## amorphous Zr56Bi21Hf17Te6 oxide
ML-r2SCAN+rVV10 results
remark: a learned potential made the glass
formation energy E_f: -3.08 eV atom⁻¹

## Rb5Sc5In8O21 (P1)
ML-r2SCANh results
estimated energy gap: 2.91 eV

## LiZn3Mn (P21/m)
ML-DFT-r2SCAN results
K0: 67 GPa

## Al (100) [Fm-3m]/RuS2 (100) [Pa-3] stack
ML-r2SCAN+rVV10 with HSE06 band edges results
remark: this method failed a lab check
ΦBn: 0.13 eV

## AlSb (001) covered by LuSi
ML-DFT-r2SCAN results
interfacial energy σ: 0.54 J m-2

## HfO2-Y2O3-Sc2O3 glass (21.7 mol% Y2O3 and 5.7 mol% Sc2O3, balance HfO2)
ML-r2SCAN+rVV10 results
remark: a learned potential made the glass
modulus of elasticity in tension: 135 GPa

## amorphous Ge14Sb17Se46Te23
ML-r2SCAN+rVV10 results
remark: a learned potential made the glass
mass density (ρ): 4.97 g/cm^3

## As2 Sr3 (C2/m, monoclinic)
ML-DFT-HSE06 results
estimated energy gap: 1.41 eV

## WC on InGaP2(001)
ML-DFT-r2SCAN results
interfacial energy σ: 2.15 J m-2

## La8Co4RuS3O24 (P21/c)
ML-r2SCAN+U, with HSE06's ε∞ results
static relative permittivity: 18.7

## Ca2 F2 O3 Se1 (Pnma, orthorhombic)
ML-DFT-r2SCAN results
ion-clamped dielectric constant: 2.74

## CsBF4 (Pnma), Br on F's site
ML-r2SCAN with HSE06 band edges results
remark: further charges may be stable
ε(+/0) − Ev: 2.41 eV

## GaP (110) [F-43m] grown on CsPbCl3 (100) [Pm-3m]
ML-r2SCAN+rVV10 with HSE06 band edges results
valence band lineup (GaP measured from CsPbCl3): -0.01 eV

## F6 Ni2 Pt1 (P4_2/mnm, tetragonal)
ML-r2SCAN+U results
estimated energy gap: 2.03 eV

## Ge2 Na4 Pb1 Se6 (C2, monoclinic)
ML-r2SCAN+rVV10 results
mh*: 1.16 m₀

## NaSbO3/Ag0.5K0.5TaO3, (001) orientation, at the in-plane lattice constant of SrTiO3
an ML model of a dielectric-dependent hybrid + SOC results
remark: this method failed a lab check
valence band lineup (NaSbO3 measured from K0.5Ag0.5TaO3): -1.05 eV